Rough figures, taken from calculations and perturbed at random.

The approximate r2SCAN meta-GGA number for the Eb (isolated defects minus complex) for (S_O-v_O)[2+] formed from S_O[0] + v_O[2+] of a complex of a missing oxygen atom and sulfur incorporated on the oxygen sublattice (v_O–S_O) in monoclinic hafnia (P2_1/c, #14) (remark: a level of S_O–v_O may be missing) is about 1.25 eV.
For Mn_Ga or Mn_In at the In0.5Ga0.5P/GaAs(001) interface (1.56·10¹⁴ at./cm²), the approximate HSE06 hybrid DFT interfacial segregation energy relative to bulk GaAs is -0.16 eV.
Modelling Al substituting for Ge or Si at the Si0.5Ge0.5/Si(110) heterointerface (1.19·10¹⁴ at./cm²) (remark: the alloy is an ordered stand-in) with approximate r2SCAN meta-GGA, one finds that the E_rel (Ge site, Si0.5Ge0.5 atomic layer 2, main interface site = 0) is 0.0 eV.
System: Br as an interstitial at the interface of GaP on Si(001) (0.84×10¹⁴ per cm²); functional: approximate r2SCAN meta-GGA; interface segregation energy E_seg with respect to bulk Si: 0.35 eV.
